Estimated by a model fitted to DFT

When Zr on Hf's site next to interstitial Li in HfO2 [Pca21] is calculated with estimated HSE06 (remark: shallow levels aren't counted), the transition level above valence band (0/-1) is 5.49 eV. When nitrogen incorporated on the fluorine sublattice next to tellurium incorporated on the fluorine sublattice (N_F–Te_F) in calcium fluoride (CaF₂) [Fm3̄m] is calculated with surrogate HSE06 (remark: shallow levels aren't counted), the transition level above valence band (-1/-2) is 5.97 eV. We ran ML-HSE06 on O on Ga's site next to interstitial N in β-Ga2O3 [C2/m] (remark: shallow levels aren't counted) and found that its transition level above valence band (+1/0) is 2.11 eV. We ran ML-estimated HSE06 on antisite silicon on the carbon sublattice next to copper at an interstitial site (Si_C–Cuᵢ) in 4H-silicon carbide [P6₃mc] (remark: shallow levels aren't counted) and found that its transition level above valence band (+1/0) is 2.65 eV. When fluorine incorporated on the oxygen sublattice next to copper at an interstitial site (F_O–Cuᵢ) in HZO (HfZrO₄) [Pc] (alloy with ordered site occupancy) is calculated with ML-HSE06 (remark: shallow levels aren't counted), the transition level above valence band (0/-1) is 5.17 eV. We ran estimated HSE06 on nitrogen incorporated on the oxygen sublattice next to a silicon vacancy (N_O–V_Si) in α-quartz silica (remark: shallow levels aren't counted) and found that its transition level above valence band (-1/-3) is 5.39 eV. We ran ML-predicted HSE06 on tungsten incorporated on the silicon sublattice next to a nitrogen vacancy (W_Si–V_N) in sinoite (disilicon dinitride oxide) (remark: shallow levels aren't counted) and found that its transition level above valence band (-1/-2) is 5.67 eV. We ran ML-estimated HSE06 on chlorine incorporated on the oxygen sublattice next to tungsten incorporated on the copper sublattice (Cl_O–W_Cu) in cuprous oxide (Cu₂O) [Pn3̄m] (remark: shallow levels aren't counted) and found that its transition level above valence band (+2/0) is 0.46 eV. When a nitrogen vacancy next to chlorine at an interstitial site (V_N–Clᵢ) in hexagonal boron nitride is calculated with ML-estimated HSE06 (remark: shallow levels aren't counted), the transition level above valence band (-1/-2) is 5.32 eV. When boron incorporated on the aluminum sublattice next to oxygen incorporated on the nitrogen sublattice (B_Al–O_N) in wurtzite aluminum nitride [P6₃mc] is calculated with ML-estimated HSE06 (remark: shallow levels aren't counted), the transition level above valence band (+1/-1) is 5.05 eV. When hafnium incorporated on the lanthanum sublattice next to tellurium incorporated on the oxygen sublattice (Hf_La–Te_O) in hexagonal lanthanum oxide is calculated with ML-HSE06 (remark: shallow levels aren't counted), the transition level above valence band (+7/+5) is 0.71 eV. We ran ML-predicted HSE06 on a substitutional zinc atom next to a substitutional zinc atom (Zn_Ge–Zn_Ge) in α-germanium (remark: shallow levels aren't counted) and found that its transition level above valence band (-1/-2) is 0.15 eV. We ran ML-predicted HSE06 on molybdenum incorporated on the tungsten sublattice next to iron at an interstitial site (Mo_W–Feᵢ) in 2H-tungsten diselenide [P6₃/mmc] (remark: shallow levels aren't counted) and found that its transition level above valence band (+2/+1) is 0.47 eV. We ran estimated HSE06 on phosphorus incorporated on the silicon sublattice next to lithium at an interstitial site (P_Si–Liᵢ) in zinc-blende SiGe [F4̄3m] (alloy with ordered site occupancy) (remark: shallow levels aren't counted) and found that its transition level above valence band (+2/0) is 0.82 eV. We ran ML-HSE06 on Sr on La's site next to Y on La's site in rhombohedral LaAlO3 [R-3c] (remark: shallow levels aren't counted) and found that its transition level above valence band (0/-1) is 0.3 eV. When Ga on Zr's site next to Zn on Zr's site in monoclinic ZrO2 [P21/c] is calculated with ML-predicted HSE06 (remark: shallow levels aren't counted), the transition level above valence band (-1/-3) is 1.71 eV. When a substitutional gold atom next to a substitutional magnesium atom (Au_C–Mg_C) in diamond (carbon) is calculated with surrogate HSE06 (remark: shallow levels aren't counted), the transition level above valence band (-1/-2) is 3.77 eV. We ran estimated HSE06 on arsenic incorporated on the nitrogen sublattice next to iron at an interstitial site (As_N–Feᵢ) in alpha-gallium nitride (remark: shallow levels aren't counted) and found that its transition level above valence band (+3/+2) is 0.18 eV. We ran ML-estimated HSE06 on indium incorporated on the tin sublattice next to tellurium incorporated on the oxygen sublattice (In_Sn–Te_O) in rutile tin dioxide [P4₂/mnm] (remark: shallow levels aren't counted) and found that its transition level above valence band (+3/+1) is 1.17 eV. When beryllium incorporated on the germanium sublattice next to molybdenum incorporated on the germanium sublattice (Be_Ge–Mo_Ge) in α-quartz germanium dioxide [P3₁21] is calculated with surrogate HSE06 (remark: shallow levels aren't counted), the transition level above valence band (-1/-2) is 4.67 eV. When lithium incorporated on the silicon sublattice next to manganese incorporated on the silicon sublattice (Li_Si–Mn_Si) in beta-silicon nitride [P6₃/m] is calculated with surrogate HSE06 (remark: shallow levels aren't counted), the transition level above valence band (-2/-3) is 3.12 eV. We ran estimated HSE06 on strontium incorporated on the molybdenum sublattice next to strontium incorporated on the molybdenum sublattice (Sr_Mo–Sr_Mo) in 2H-molybdenum disulfide [P6₃/mmc] (remark: shallow levels aren't counted) and found that its transition level above valence band (-2/-3) is 1.43 eV. When W on Ga's site next to interstitial Cl in zinc-blende GaAs [F-43m] is calculated with ML-estimated HSE06 (remark: shallow levels aren't counted), the transition level above valence band (+2/+1) is 0.4 eV. When phosphorus incorporated on the aluminum sublattice next to an oxygen vacancy (P_Al–V_O) in α-alumina is calculated with estimated HSE06 (remark: shallow levels aren't counted), the transition level above valence band (-1/-2) is 5.95 eV. When a substitutional boron atom next to a substitutional hydrogen atom (B_Si–H_Si) in silicon-I is calculated with estimated HSE06 (remark: shallow levels aren't counted), the transition level above valence band (0/-1) is 0.14 eV. When Ca on Sc's site next to interstitial H in cubic Sc2O3 [Ia-3] is calculated with surrogate HSE06 (remark: shallow levels aren't counted), the transition level above valence band (+1/0) is 0.41 eV. We ran ML-HSE06 on Cu on Ti's site next to interstitial Mn in tetragonal SrTiO3 [I4/mcm] (remark: shallow levels aren't counted) and found that its transition level above valence band (+3/+2) is 0.96 eV. We ran estimated HSE06 on copper incorporated on the aluminum sublattice next to molybdenum incorporated on the aluminum sublattice (Cu_Al–Mo_Al) in zinc-blende aluminum arsenide (remark: shallow levels aren't counted) and found that its transition level above valence band (0/-1) is 0.99 eV.